Rough figures, taken from calculations and perturbed at random

ferroelectric orthorhombic hafnia, Oᵢ–Oᵢ center | approximate HSE06 hybrid DFT | transition level (+2/0) above E_v 0.63 eV
HZO (HfZrO₄) in Pc, V_Zr–V_O center, ordered arrangement of the alloy atoms | approximate HSE06 hybrid DFT (remark: the host may rearrange around v_O–v_Zr(0)) | transition level (0/-2) above E_v 1.87 eV
4H-silicon carbide in P6₃mc, Si monovacancy paired with a vanadium substitutional on Si | approximate HSE06 hybrid DFT (remark: vanadium_Si–v_Si(+1) can rearrange into a lower defect; vanadium_Si–v_Si(0) can rearrange into a lower defect; vanadium_Si–v_Si can rearrange into a lower defect) | donor level (+1/0) above E_v 0.51 eV
α-Al2O3 in R-3c, Zn on Al's site next to a vacancy of Al | approximate HSE06 hybrid DFT (remark: Zn_Al–v_Al(-4) may not be converged; Zn_Al–v_Al can rearrange into a lower defect; v_Al can rearrange into a lower defect) | E_bind for E_F at the CBM (isolated defects minus complex) -0.93 eV
alpha-quartz silicon dioxide, N_O–C_Si center | approximate HSE06 hybrid DFT | acceptor level (0/-1) below E_c 3.61 eV
alpha-gallium(III) nitride, Li_Ga–Fe_Ga center | approximate HSE06 hybrid DFT | E_bind for E_F at midgap (isolated defects minus complex) 0.23 eV